The following values are all machine-learning estimates of the named functional's results, rather than calculations or measurements. Some random noise has been added.

The ML-predicted r2SCAN meta-GGA bulk-to-interface segregation energy for interstitial N where a-ErLaO₃ meets Si (001) (remark: an idealized interface; a learned potential made the glass) is -2.02 eV.
Result for C at an interstitial site at the W/Si (001) interface (remark: an idealized interface), ML-predicted r2SCAN meta-GGA level, interfacial dopant segregation energy: -3.4 eV.
If ML-predicted r2SCAN meta-GGA is used for F at an interstitial site at the interface that Si (111) forms with CuGa₂ (relaxed from COD 1524302) (remark: an idealized interface), the resulting interfacial dopant segregation energy is -1.09 eV.
In the ML-predicted r2SCAN meta-GGA description of Ga on a host lattice site at the boundary between Si (001) and a film of LaB₆ (remark: an idealized interface), the bulk-to-interface segregation energy is -1.0 eV.
